monoclinic La2YWO3N3 in P21 was studied in ML-HSE06, on the structure from r2SCAN, where its electronic permittivity in HSE06 equals 5.64.
tetragonal SrPrAlO4 in I4mm was studied in ML-HSE06, on the structure from HSEsol, where its electronic permittivity in HSE06 equals 3.78.